Estimates for ideal, clean interfaces

With ML-r2SCAN+rVV10, we obtain for B2 HoRh (110) with a cubic ThN (100) overlayer a work of separation (WoS) of 2.2 J/m2.
Calculations on Ca(001) on NbO(110) (niobium monoxide structure) with ML-r2SCAN+rVV10 (remark: this method has passed no lab check, and failed one on pairs that react) yield an interfacial cleavage energy of 2 J/m2.